HfTiAg [#189] by ML-r²SCAN => absorption of a small sphere in water (700 to 1350 nm) 4.02 μm²/μm³